Wherever a method is named below, the value is a machine-learned estimate of what it would give, not a calculation or measurement. Some random noise has been added.

For the work of adhesion (energy per area to part the interface into relaxed surfaces, leaving the impurity where the energy is lower) for the interface between molybdenum(110) and TaN-terminated ditantalum nitride (11-21) containing Cr at a coverage of 1/3 ML (remark: this method has passed no lab check, and failed one on pairs that react), the ML-estimated r2SCAN+rVV10 value is about 4.3 J/m2.
Within the ML-estimated r2SCAN+rVV10 approximation, the relaxed separation work (lower of the values for leaving the impurity on the film or on the substrate) for the tin(100)/B-terminated hafnium diboride (0001) boundary decorated with C impurities at 6.9e14 cm⁻² (remark: this method has passed no lab check, and failed one on pairs that react) takes the value 1.5 J/m2.
For a system consisting of silver(111) in contact with baddeleyite-type hafnium oxide (111) across an interface containing 1.0e15 atoms/cm² of Cl (remark: this method failed a lab check: a work of adhesion's change between two substrates), the ML-estimated r2SCAN+rVV10 separation energy per unit area (after relaxation, impurity kept on the side that minimizes the energy) is 0.4 J/m2.
For an interface holding Cl at an areal density of 10.3 nm^-2 between tantalum(110) and C54-type titanium disilicide (010) (remark: not checked against measurements), ML-estimated DFT (r2SCAN) gives the relaxed work of separation (cost per unit area of detaching the film, with the impurity on the more favourable face) as 0.03 J/m2.
Result for the interface between tungsten(110) and α-cristobalite-type silica(101) containing 9.8 atoms/nm² of B (remark: not checked against measurements), ML-estimated DFT (r2SCAN) level, separation energy per unit area (after relaxation, impurity kept on the side that minimizes the energy): 0.15 J/m2.
Within ML-estimated r2SCAN+rVV10, the relaxed separation work (lower of the values for leaving the impurity on the film or on the substrate) for tin dioxide (110) covered first with 11.6 C atoms per square nanometre and then with silver(001) (remark: this method failed a lab check: a work of adhesion's change between two substrates) comes to about 0.7 J/m2.
ML-estimated r2SCAN+rVV10 | nickel(001)/bismuth oxychloride (001) with 2/3 ML of P between film and substrate (remark: this method failed a lab check: a work of adhesion's change between two substrates) | relaxed interfacial work of separation | 0.30 J/m2
Applied to the cadmium(0001)/lanthanum oxybromide (001) stack with 2.3 Cl atoms per square nanometre between the layers (remark: not checked against measurements), ML-estimated DFT (r2SCAN) gives the work of separation (relaxed, with the impurity staying on whichever surface gives the lower energy) as 0.3 J/m2.
ML-estimated r2SCAN+rVV10 predicts the work of separation for an overlayer of iridium(111) on yttrium fluoride (111) with Cl at a coverage of 0.44 ML at the buried interface (remark: this method failed a lab check: a work of adhesion's change between two substrates) to be 0.4 J/m2.
The ML-estimated r2SCAN+rVV10 functional places the relaxed separation work for Ta-terminated ditantalum boride (001) covered first with Cr at an areal density of 6.0 nm^-2 and then with rhenium(0001) (remark: this method has passed no lab check, and failed one on pairs that react) at 4.74 J/m2.
Modelling the Cu₃Au(111)/Al-terminated Ti₂AlN(0001) stack with P at a coverage of 0.62 ML between the layers (remark: not checked against measurements) with ML-estimated DFT (r2SCAN), one finds that the separation energy per unit area (after relaxation, impurity kept on the side that minimizes the energy) is 1.31 J/m2.
ML-estimated DFT (r2SCAN) relaxed work of separation (impurity left on the energetically preferred surface) for the sodium(110)/N-terminated ε-TaN-type tantalum nitride (11-21) junction incorporating 12.4 S atoms per square nanometre (remark: not checked against measurements): 0.9 J/m2.
